Estimated by a model fitted to DFT

formula & symmetry & system & method & remark & result \\
\hline
4H-carborundum & - & S$_{\mathrm{Si}}$–As$_{\mathrm{Si}}$ complex & ML-predicted HSE06 & shallow levels aren't counted & (0/+) charge transition level above the VBM 3.04 eV \\
alpha-aluminum(III) oxide & R$\bar{3}$c & Ta$_{\mathrm{Al}}$–Ca$_{\mathrm{Al}}$ complex & ML-predicted HSE06 & shallow levels aren't counted & (3−/2−) charge transition level above the VBM 7.84 eV \\
monoclinic hafnium(IV) oxide & - & interstitial vanadium adjacent to F substituting for O & ML-predicted HSE06 & shallow levels aren't counted & (2+/3+) charge transition level above the VBM 3.01 eV \\